Predictions of a model fitted to DFT for real and hypothetical materials (not first-principles results).

Task: estimate the ML-r2SCAN+U+rVV10 shifted to the HSE06 gap result for NaLiFe2Br8 [P-3, #147].
Answer: Δn at 589 nm 0.0224

Q: What does ML-DFT (r2SCAN) give for LaGa3 [Pm-3m, #221]?
A: The R(650 nm) is 73.7 %.